Bi₃RbS₄ in P6₃/mmc
functional: ML-r2SCAN+rVV10
K0: 42 GPa

Zn₂Cd₂MgS₅ in I4̄m2
functional: ML-DFT (r2SCAN)
formation energy per atom: -1.0 eV/atom

AlAs₁₋ₓSbₓ (x = 0.625)/InₓAl₁₋ₓAs (x = 0.9375) heterojunction (substrate: GaSb(110))
functional: ML-HSE06 with spin–orbit coupling
remark: this method failed a lab check
barrier height for electrons going from AlAs₀.₃₇₅Sb₀.₆₂₅ to In₀.₉₃₇₅Al₀.₀₆₂₅As: -1.2 eV

rhombohedral NdAlO₃(112̄0) on a 4H SiC(112̄0) substrate
functional: ML-r2SCAN+rVV10 with HSE06 band edges
remark: 4f levels left out
barrier height for holes going from NdAlO₃ to SiC: -2.9 eV

Al11Hg2GeB5 in C2/m
functional: ML-DFT (r2SCAN)
formation energy per atom: 0.0 eV/atom

CuPd in P4/mmm, (101) surface
functional: ML-RPBE
adsorption energy of atomic oxygen at the GGA-RPBE level: 1.4 eV

ZrCaO₃ in Pnma, aluminum on the zirconium site
functional: ML-hybrid DFT (HSE06)
remark: further charges may be stable
charge-state transition level (0/-) referenced to the VBM: 0.9 eV

R-3c PrAlO3(10-14) on R-3m NaHoS2(0001), fit 4
functional: ML-r2SCAN+rVV10 with HSE06 band edges
remark: 4f levels left out
barrier height for holes going from PrAlO₃ to NaHoS₂: -2.8 eV

Ru₂Nb₄TaMg in R3̄m
functional: ML-DFT (r2SCAN)
electrical resistivity at 300 K: 38 μΩ cm

Tm on ZnO(0001)
functional: ML-r2SCAN with HSE06 band edges
remark: this method failed a lab check; 4f levels left out
n-SBH: 0.1 eV

amorphous Hf1O1.71N0.19 on monolayer WSe2
functional: ML-r2SCAN with hybrid band edges
remark: a learned potential made the glass; this method failed a lab check
electron barrier height: 1.5 eV

BaGeSiS₄ in P2₁/m, sulfur monovacancy
functional: ML-r2SCAN+rVV10 with HSE06 band edges
remark: further charges may be stable
charge-state transition level (0/-) referenced to the VBM: 2.8 eV